Values estimated by a neural network for known or invented materials.

Task: estimate the ML-r2SCAN result for KNbCo₂P₂ [I4̄3m].
Answer: shear modulus 54 GPa

Task: estimate the ML-HSE06 result for C₁₂H₈Br₂O₂S [C2/c].
Answer: predicted band gap 4.1 eV

Task: estimate the ML-r²SCAN+U result for S₃(PO₄)₂ [P6̄m2].
Answer: predicted band gap 3.5 eV

Q: What does ML-r²SCAN+rVV10 give for amorphous (Y₂O₃)₀.₃₆₁(SiO₂)₀.₆₃₉ (remark: a learned potential made the glass)?
A: The density is 4.0 g/cm³.

Q: What does ML-r²SCAN+rVV10 with HSE06 band edges give for tetragonal ZnGeP₂(100) on top of trigonal Ge₂Sb₂Te₅(0001)?
A: The valence offset (film less substrate) is -0.4 eV.

Q: What does ML-r²SCAN and r²SCAN+rVV10 give for CuP₂NO₂Br [P1̄]?
A: The static permittivity is 6.1.

Q: What does ML-r²SCAN+rVV10 give for CoPtGa2Te6 [R3]?
A: The shear modulus is 25 GPa.

Task: estimate the ML-r²SCAN+rVV10 with HSE06 band edges result for I41/amd ScPO4(110) on I-4 ZnIn2Te4(100).
Answer: valence offset (film less substrate) -3.4 eV

Q: What does ML-r²SCAN+U give for lithium manganese phosphate (LiMnPO₄) [I2₁2₁2₁]?
A: The predicted band gap is 4.2 eV.

Q: What does ML-r²SCAN+U give for Ca6Mn4Sn3PdO18 [I-4m2] (at 300 K)?
A: The isotopically pure lattice thermal conductivity is 3.1 W/(m K).

Task: estimate the ML-r²SCAN+rVV10 result for orthorhombic Sc₂S₃(001) on a perovskite CaSnO₃(010) substrate (remark: this method failed a lab check).
Answer: work of separation 1.7 J/m²

Q: What does ML-r²SCAN+rVV10 give for the (01-12) surface of Na3VSe4 [R3c] (from the bulk band edges)?
A: The ionization energy is 5.1 eV.